# Learned estimates of DFT results

Calculations on melt-quenched amorphous iron-silicon-boron (92 at.% Fe, 2 at.% Si and 6 at.% B) with ML-r²SCAN (remark: a learned potential made the glass) yield a ΔE_form of 0.1 eV per atom. Calculations on C4H9O3ReP [P212121] with ML-r2SCAN+rVV10 yield an effective mass of electrons of 20 m_e.